- CuIn₂Ir₃ [P4/mmm, No. 123]: ML-DFT (r2SCAN) heat of formation -0.02 eV/atom